Estimated by a model fitted to DFT

{"compound": "ZB indium(III) phosphide", "system": "complex formed by Ga incorporated on the P sublattice and Sc incorporated on the In sublattice (Ga_P–Sc_In)", "method": "ML-predicted HSE06 hybrid DFT", "remark": "shallow levels aren't counted", "transition level above valence band (0/-1) [eV]": 0.87}